Estimates for ideal, clean interfaces

Calculations on the interface between Ag(111) and MoSi<sub>2</sub>(110) (molybdenum disilicide structure) with ML-predicted r²SCAN+rVV10 (remark: this method has passed no lab check, and failed one on pairs that react) yield a W<sub>sep</sub> of 2.23 J m⁻².